crystal; space group; functional; clamped-ion dielectric permittivity ε(∞)
Cu2ReS4; #121; ML-HSE06; 6.5
H6K3Pr; #14; ML-r2SCAN and HSE06; 2.9